A fitted model's guesses for known or invented materials.

According to ML-r2SCAN+rVV10, InGaSb2 (100) [zincblende (110)]/Si (100), lattice match 2 has an interface dipole of -0.48 eV.